Estimated by a model fitted to DFT

alpha-Al2O3, vacant O site adjacent to a single Se atom replacing O / estimated HSE06 (remark: shallow levels aren't counted) / transition level for +3/+2 relative to the VBM: 0.98 eV
wurtzite GaN [P63mc], Ge_Ga substitution next to a Be_i interstitial / ML-estimated HSE06 (remark: shallow levels aren't counted) / energy of the +3/+1 transition above the valence band top: 2.68 eV
ZrO2, +2 state of Ge in interstitial configuration, tetragonal / ML-predicted r2SCAN / energy barrier for diffusion (excluding formation): 1.95 eV
polar orthorhombic HfO2, Y at a site normally held by Hf and one W atom in place of a host Hf atom side by side / ML-predicted HSE06 / binding energy with the Fermi level at the conduction band's bottom: -0.53 eV